Task: estimate the ML model of a dielectric-dependent hybrid + spin-orbit coupling result for the junction between β-(InxGa1−x)2O3 (x = 0.25) and β-(AlxGa1−x)2O3 (x = 0.625) on β-Ga2O3(001) (remark: this method failed a lab check).
Answer: valence band lineup (β-In0.5Ga1.5O3 measured from β-Al1.25Ga0.75O3) 0.33 eV

Task: estimate the ML model of a dielectric-dependent hybrid + spin-orbit coupling result for the junction between AgNbO3 and KTaxNb1−xO3 (x = 0.5) on SrZrO3(001) (remark: this method failed a lab check).
Answer: valence band lineup (AgNbO3 measured from KTa0.5Nb0.5O3) 0.55 eV

Task: estimate the ML model of a dielectric-dependent hybrid + spin-orbit coupling result for the junction between BaSnxGe1−xO3 (x = 0.75) and KTaO3 on SrZrO3(001) (remark: this method failed a lab check).
Answer: valence band lineup (BaSn0.75Ge0.25O3 measured from KTaO3) -0.17 eV

Q: What does an ML model of a dielectric-dependent hybrid + spin-orbit coupling give for the junction between PbTiO3 and LaAlxSc1−xO3 (x = 0.75) on YInO3(001) (remark: this method failed a lab check)?
A: The valence band lineup (PbTiO3 measured from LaAl0.75Sc0.25O3) is 1.06 eV.

Q: What does an ML model of a dielectric-dependent hybrid + spin-orbit coupling give for the junction between BaxCa1−xHfO3 (x = 0.5) and K0.5Ag0.5Ta0.75Sb0.25O3 on Ba0.5Sr0.5Sn0.25Ge0.75O3(001) (remark: this method failed a lab check)?
A: The valence band lineup (Ba0.5Ca0.5HfO3 measured from K0.5Ag0.5Ta0.75Sb0.25O3) is -0.26 eV.

Q: What does an ML model of a dielectric-dependent hybrid + spin-orbit coupling give for the junction between Sr0.5Pb0.5Zr0.25Hf0.75O3 and SrxPb1−xHfO3 (x = 0.5) on BaZr0.5Sn0.5O3(001) (remark: this method failed a lab check)?
A: The valence band lineup (Sr0.5Pb0.5Zr0.25Hf0.75O3 measured from Sr0.5Pb0.5HfO3) is 0.01 eV.

Task: estimate the ML model of a dielectric-dependent hybrid + spin-orbit coupling result for the junction between LaScO3 and KTaO3 on CaSnO3(001) (remark: this method failed a lab check).
Answer: valence band lineup (LaScO3 measured from KTaO3) 0.19 eV

Q: What does an ML model of a dielectric-dependent hybrid + spin-orbit coupling give for the junction between BaSnxGe1−xO3 (x = 0.5) and PbSnO3 on CaZr0.5Hf0.5O3(001) (remark: this method failed a lab check)?
A: The valence band lineup (BaSn0.5Ge0.5O3 measured from PbSnO3) is -0.68 eV.

Task: estimate the ML model of a dielectric-dependent hybrid + spin-orbit coupling result for the junction between LaGaxSc1−xO3 (x = 0.75) and KxNa1−xTaO3 (x = 0.5) on K0.5Ag0.5TaO3(001) (remark: this method failed a lab check).
Answer: valence band lineup (LaGa0.75Sc0.25O3 measured from K0.5Na0.5TaO3) 0.10 eV

Q: What does an ML model of a dielectric-dependent hybrid + spin-orbit coupling give for the junction between PbTiO3 and BaTiO3 on LaSc0.75In0.25O3(001) (remark: this method failed a lab check)?
A: The valence band lineup (PbTiO3 measured from BaTiO3) is 0.76 eV.

Q: What does an ML model of a dielectric-dependent hybrid + spin-orbit coupling give for the junction between β-Al0.5In0.25Ga1.25O3 and β-(InxGa1−x)2O3 (x = 0.25) on β-Al0.5Ga1.5O3(001) (remark: this method failed a lab check)?
A: The valence band lineup (β-Al0.5In0.25Ga1.25O3 measured from β-In0.5Ga1.5O3) is -0.08 eV.

Task: estimate the ML model of a dielectric-dependent hybrid + spin-orbit coupling result for the junction between KTaO3 and NaTaxNb1−xO3 (x = 0.25) on SrTiO3(001) (remark: this method failed a lab check).
Answer: valence band lineup (KTaO3 measured from NaTa0.25Nb0.75O3) -0.09 eV

Task: estimate the ML model of a dielectric-dependent hybrid + spin-orbit coupling result for the junction between BiGaO3 and SrxPb1−xTiO3 (x = 0.5) on KNbO3(001) (remark: this method failed a lab check).
Answer: valence band lineup (BiGaO3 measured from Sr0.5Pb0.5TiO3) -0.10 eV

Q: What does an ML model of a dielectric-dependent hybrid + spin-orbit coupling give for the junction between YInO3 and LaAlxSc1−xO3 (x = 0.25) on LaScO3(001) (remark: this method failed a lab check)?
A: The valence band lineup (YInO3 measured from LaAl0.25Sc0.75O3) is 0.15 eV.

Task: estimate the ML model of a dielectric-dependent hybrid + spin-orbit coupling result for the junction between KxAg1−xTaO3 (x = 0.5) and La0.5Bi0.5Al0.25Sc0.75O3 on YScO3(001) (remark: this method failed a lab check).
Answer: valence band lineup (K0.5Ag0.5TaO3 measured from La0.5Bi0.5Al0.25Sc0.75O3) -0.64 eV

Q: What does an ML model of a dielectric-dependent hybrid + spin-orbit coupling give for the junction between La0.5Y0.5Al0.25Sc0.75O3 and BiScO3 on BiScO3(001) (remark: this method failed a lab check)?
A: The valence band lineup (La0.5Y0.5Al0.25Sc0.75O3 measured from BiScO3) is -0.90 eV.

Q: What does an ML model of a dielectric-dependent hybrid + spin-orbit coupling give for LaAl0.5Sc0.5O3/AgTa0.5Nb0.5O3 on SrTiO3(001) (remark: this method failed a lab check)?
A: The valence band lineup (LaAl0.5Sc0.5O3 measured from AgTa0.5Nb0.5O3) is -0.88 eV.

Q: What does an ML model of a dielectric-dependent hybrid + spin-orbit coupling give for the junction between β-(AlxGa1−x)2O3 (x = 0.375) and β-Al0.75In0.5Ga0.75O3 on β-Al0.25Ga1.75O3(−201) (remark: this method failed a lab check)?
A: The valence band lineup (β-Al0.75Ga1.25O3 measured from β-Al0.75In0.5Ga0.75O3) is -0.43 eV.

Q: What does an ML model of a dielectric-dependent hybrid + spin-orbit coupling give for the junction between β-Al0.25In0.25Ga1.5O3 and β-(AlxIn1−x)2O3 (x = 0.75) on β-Ga2O3(010) (remark: this method failed a lab check)?
A: The valence band lineup (β-Al0.25In0.25Ga1.5O3 measured from β-Al1.5In0.5O3) is 0.24 eV.

Q: What does an ML model of a dielectric-dependent hybrid + spin-orbit coupling give for the junction between SrHfO3 and CaSnO3 on PrScO3(001) (remark: this method failed a lab check)?
A: The valence band lineup (SrHfO3 measured from CaSnO3) is 0.21 eV.

Task: estimate the ML model of a dielectric-dependent hybrid + spin-orbit coupling result for the junction between LaxY1−xInO3 (x = 0.5) and LaInO3 on KTaO3(001) (remark: this method failed a lab check).
Answer: valence band lineup (La0.5Y0.5InO3 measured from LaInO3) -0.03 eV

Task: estimate the ML model of a dielectric-dependent hybrid + spin-orbit coupling result for the junction between KTaxNb1−xO3 (x = 0.5) and SrZrO3 on BiGa0.75In0.25O3(001) (remark: this method failed a lab check).
Answer: valence band lineup (KTa0.5Nb0.5O3 measured from SrZrO3) 0.26 eV

Task: estimate the ML model of a dielectric-dependent hybrid + spin-orbit coupling result for the junction between β-(InxGa1−x)2O3 (x = 0.125) and β-(AlxGa1−x)2O3 (x = 0.75) on β-In0.25Ga1.75O3(001) (remark: this method failed a lab check).
Answer: valence band lineup (β-In0.25Ga1.75O3 measured from β-Al1.5Ga0.5O3) 0.25 eV

Task: estimate the ML model of a dielectric-dependent hybrid + spin-orbit coupling result for the junction between KNbO3 and KTaxNb1−xO3 (x = 0.25) on PbTiO3(001) (remark: this method failed a lab check).
Answer: valence band lineup (KNbO3 measured from KTa0.25Nb0.75O3) 0.05 eV

Task: estimate the ML model of a dielectric-dependent hybrid + spin-orbit coupling result for the junction between β-AlxIn1−xGaO3 (x = 0.75) and β-Al1.25In0.5Ga0.25O3 on β-Al0.25Ga1.75O3(001) (remark: this method failed a lab check).
Answer: valence band lineup (β-Al0.75In0.25GaO3 measured from β-Al1.25In0.5Ga0.25O3) 0.05 eV

Task: estimate the ML model of a dielectric-dependent hybrid + spin-orbit coupling result for LaScO3/KTaO3 on NdGaO3(001) (remark: this method failed a lab check).
Answer: valence band lineup (LaScO3 measured from KTaO3) 0.33 eV

Task: estimate the ML model of a dielectric-dependent hybrid + spin-orbit coupling result for the junction between β-AlInxGa1−xO3 (x = 0.5) and β-(AlxGa1−x)2O3 (x = 0.75) on β-Al0.75Ga1.25O3(010) (remark: this method failed a lab check).
Answer: valence band lineup (β-AlIn0.5Ga0.5O3 measured from β-Al1.5Ga0.5O3) 0.16 eV

Q: What does an ML model of a dielectric-dependent hybrid + spin-orbit coupling give for the junction between BaSnO3 and BaxSr1−xZrO3 (x = 0.5) on PbHfO3(001) (remark: this method failed a lab check)?
A: The valence band lineup (BaSnO3 measured from Ba0.5Sr0.5ZrO3) is -0.07 eV.

Q: What does an ML model of a dielectric-dependent hybrid + spin-orbit coupling give for Sr0.5Pb0.5SnO3/CaSnO3 on BaHf0.75Ti0.25O3(001) (remark: this method failed a lab check)?
A: The valence band lineup (Sr0.5Pb0.5SnO3 measured from CaSnO3) is 1.04 eV.

Task: estimate the ML model of a dielectric-dependent hybrid + spin-orbit coupling result for the junction between β-Al1.25In0.25Ga0.5O3 and β-AlInxGa1−xO3 (x = 0.5) on β-In2O3(010) (remark: this method failed a lab check).
Answer: valence band lineup (β-Al1.25In0.25Ga0.5O3 measured from β-AlIn0.5Ga0.5O3) -0.04 eV

Task: estimate the ML model of a dielectric-dependent hybrid + spin-orbit coupling result for the junction between β-AlxIn1−xGaO3 (x = 0.75) and β-(AlxGa1−x)2O3 (x = 0.375) on β-Al0.25Ga1.75O3(010) (remark: this method failed a lab check).
Answer: valence band lineup (β-Al0.75In0.25GaO3 measured from β-Al0.75Ga1.25O3) 0.00 eV

Q: What does an ML model of a dielectric-dependent hybrid + spin-orbit coupling give for the junction between β-AlxIn1−xGaO3 (x = 0.75) and β-Al0.5In0.25Ga1.25O3 on β-Al1.25In0.25Ga0.5O3(−201) (remark: this method failed a lab check)?
A: The valence band lineup (β-Al0.75In0.25GaO3 measured from β-Al0.5In0.25Ga1.25O3) is -0.11 eV.